Provenance: each value below was estimated by a machine-learned model emulating the named method, and none was calculated or measured. Some random noise has been added.

System: O on F's site next to interstitial F in CaF2 (Fm-3m); functional: ML-estimated HSE06; binding energy for neutral pair from neutral constituents (energy cost of separating the pair): about 1.1 eV.
The short answer is that the ML-estimated HSE06 association energy (neutral defects, positive if bound) for a F interstitial defect neighboring a Hf interstitial defect in α-quartz GeO2 is 4.3 eV.
For the binding energy (neutral defects, > 0 is attractive) of interstitial B next to interstitial Cl in monoclinic ZrO2 (P21/c), ML-estimated HSE06 yields 4.30 eV.
Checked the ML-estimated HSE06 Eb for neutral pair from neutral constituents (positive means attraction) for F on O's site next to Sc on La's site in rhombohedral LaAlO3 (R-3c) and got about 0.73 eV.
